Surrogate-model predictions

HoRh(110)/Cu15Si4(110) interface / ML-predicted r2SCAN+rVV10 / work of separation per unit area: 3.1 J m-2
Co2MnGa(111)/TiSi2(001) (Cmcm) interface / ML-predicted r2SCAN+rVV10 / work of separation per unit area: 4.3 J m-2